Zr3NiPt2W2(10-1) (space group P2, #3) by an ML model of the study of adsorption in HSE06 (starting from r2SCAN+rVV10's structures) → HSE06 ΔE_ads(O) -2.39 eV
TiTa4W3(001) (space group P4/mmm, #123) by an ML model of the study of adsorption in HSE06 (starting from r2SCAN's structures) → HSE06 ΔE_ads(O) -2.85 eV
Cu12Au7Ga4(001) (space group C2/m, #12) by ML-r2SCAN → r²SCAN adsorption energy of N 1.88 eV
SrMn3O6(001) (space group C2, #5) by ML-RPBE → RPBE adsorption energy of CO -0.53 eV
Fe5Co6Ir10Rh4(111) (space group P2/m, #10) by an ML model of the study of adsorption in HSE06+D4 (starting from r2SCAN+rVV10's structures) → ΔE_ads of H (HSE06-D4) -0.85 eV
HgNiO2(010) (space group Cmcm, #63) by an ML model of the study of adsorption in HSE06+D4 (starting from r2SCAN+rVV10's structures) → ΔE_ads of S (HSE06-D4) 0.71 eV
SrAl5Ge3As4Ru4(100) (space group Cm, #8) by an ML model of the study of adsorption in HSE06+D4 (starting from r2SCAN's structures) → ΔE_ads of O (HSE06-D4) -0.90 eV
Ru3PdTe8(11-1) (space group C2/m, #12) by ML-RPBE → RPBE adsorption energy of Cl -0.03 eV
Pd17Tl7(201) (space group P4/mmm, #123) by ML-BEEF-vdW, on RPBE's structures → BEEF-vdW oxygen adsorption energy E_ads 1.37 eV
MgBi4O9 (space group P2/c), (111) surface by ML-BEEF-vdW, on RPBE's structures → BEEF-vdW oxygen adsorption energy E_ads 2.79 eV
YAg (space group Pm-3m), (110) surface by ML-r2SCAN → r²SCAN adsorption energy of F -3.04 eV
Sc6CS5(001) (space group C2/m, #12) by ML-RPBE → RPBE adsorption energy of H -0.65 eV
PdAgAl2(111) (space group P4/mmm, #123) by an ML model of the study of adsorption in HSE06 (starting from r2SCAN's structures) → HSE06 ΔE_ads(H) -0.11 eV
NiTeSe (space group Cm), (010) surface by an ML model of the study of adsorption in HSE06 (starting from r2SCAN's structures) → H2O adsorption energy (HSE06) -0.28 eV
W2GaSi3(001) (space group P4mm, #99) by ML-r2SCAN → r²SCAN adsorption energy of H -0.66 eV
LaPtP (space group P-6m2), (11-20) surface by ML-RPBE → RPBE adsorption energy of CO -1.32 eV